Neural-network predictions for materials that may not exist:

ML-r2SCAN with HSE06 band edges run on 4H-SiC (0001) covered by LaSn3 (remark: this method failed a lab check) finished: electron Schottky barrier = 1.3 eV
ML-r2SCAN with HSE06 band edges run on diamond (110) covered by Ti3SiC2 (remark: this method failed a lab check) finished: electron Schottky barrier = 4.5 eV
ML-r2SCAN with HSE06 band edges run on InGaAs2 (001) covered by Y2In (remark: this method failed a lab check) finished: electron Schottky barrier = -0.4 eV
ML-r2SCAN with HSE06 band edges run on PdGa on BP(110) (remark: this method failed a lab check) finished: electron Schottky barrier = 1.4 eV
ML-r2SCAN with HSE06 band edges run on ZnO (0001) covered by AuCu (remark: this method failed a lab check) finished: electron Schottky barrier = 0.2 eV
ML-r2SCAN with HSE06 band edges run on Si (001) covered by TiP (remark: this method failed a lab check) finished: electron Schottky barrier = 0.4 eV
ML-r2SCAN with HSE06 band edges run on In2AsP (001) covered by ZrOs (remark: this method failed a lab check) finished: electron Schottky barrier = -0.1 eV
ML-r2SCAN with HSE06 band edges run on diamond (110) covered by Pd2As (remark: this method failed a lab check) finished: electron Schottky barrier = 4.0 eV
ML-r2SCAN with HSE06 band edges run on CoSn2 on AlP(001) (remark: this method failed a lab check) finished: electron Schottky barrier = 0.8 eV
ML-r2SCAN with HSE06 band edges run on GaAs (001) covered by ScNiGa2 (remark: this method failed a lab check) finished: electron Schottky barrier = 0.4 eV
ML-r2SCAN with HSE06 band edges run on TaAl3 on AlN(0001) (remark: this method failed a lab check) finished: electron Schottky barrier = 2.9 eV
ML-r2SCAN with HSE06 band edges run on 6H-SiC (000-1) covered by ZrNi2Si2 (remark: this method failed a lab check) finished: electron Schottky barrier = 1.8 eV
ML-r2SCAN with HSE06 band edges run on AlGaSb2 (110) covered by VGe2 (remark: this method failed a lab check) finished: electron Schottky barrier = 0.4 eV
ML-r2SCAN with HSE06 band edges run on VAu2 on ZnS(110) (remark: this method failed a lab check) finished: electron Schottky barrier = 1.5 eV
ML-r2SCAN with HSE06 band edges run on AlGaAs2 (001) covered by MgEr (remark: this method failed a lab check; 4f levels left out) finished: electron Schottky barrier = 0.5 eV
ML-r2SCAN with HSE06 band edges run on SiGe (110) covered by TiFe2 (remark: this method failed a lab check) finished: electron Schottky barrier = 0.6 eV
ML-r2SCAN with HSE06 band edges run on diamond (001) covered by ScPd3 (remark: this method failed a lab check) finished: electron Schottky barrier = 4.3 eV
ML-r2SCAN with HSE06 band edges run on 6H-SiC (0001) covered by WN (remark: this method failed a lab check) finished: electron Schottky barrier = 0.7 eV
ML-r2SCAN with HSE06 band edges run on H-terminated diamond (110) covered by Ti3Pt5 (remark: this method failed a lab check) finished: electron Schottky barrier = 4.9 eV
ML-r2SCAN with HSE06 band edges run on AlGaSb2 (001) covered by AuZn (remark: this method failed a lab check) finished: electron Schottky barrier = 0.6 eV
ML-r2SCAN with HSE06 band edges run on SiGe (001) covered by Sr5Ge3 (remark: this method failed a lab check) finished: electron Schottky barrier = 0.6 eV
ML-r2SCAN with HSE06 band edges run on Si (001) covered by LaPb3 (remark: this method failed a lab check) finished: electron Schottky barrier = 0.2 eV
ML-r2SCAN with HSE06 band edges run on AlGaSb2 (001) covered by NbRh3 (remark: this method failed a lab check) finished: electron Schottky barrier = 0.6 eV
ML-r2SCAN with HSE06 band edges run on Ge (110) covered by HfIr3 (remark: this method failed a lab check) finished: electron Schottky barrier = 0.5 eV
ML-r2SCAN with HSE06 band edges run on 6H-SiC (000-1) covered by ErSi (remark: this method failed a lab check; 4f levels left out) finished: electron Schottky barrier = 2.0 eV
ML-r2SCAN with HSE06 band edges run on AlSb (110) covered by NbRh (remark: this method failed a lab check) finished: electron Schottky barrier = 0.9 eV
ML-r2SCAN with HSE06 band edges run on CoZn13 on AlGaN2(000-1) (remark: this method failed a lab check) finished: electron Schottky barrier = 2.4 eV
ML-r2SCAN with HSE06 band edges run on AlGaN2 (0001) covered by NbRh (remark: this method failed a lab check) finished: electron Schottky barrier = 1.6 eV
ML-r2SCAN with HSE06 band edges run on AlN (000-1) covered by AuSn (remark: this method failed a lab check) finished: electron Schottky barrier = 3.0 eV
ML-r2SCAN with HSE06 band edges run on InGaP2 (110) covered by AuPb3 (remark: this method failed a lab check) finished: electron Schottky barrier = 1.0 eV
ML-r2SCAN with HSE06 band edges run on GaN (0001) covered by ErGa3 (remark: this method failed a lab check; 4f levels left out) finished: electron Schottky barrier = 0.8 eV
ML-r2SCAN with HSE06 band edges run on MoNi4 on GaN(0001) (remark: this method failed a lab check) finished: electron Schottky barrier = 1.2 eV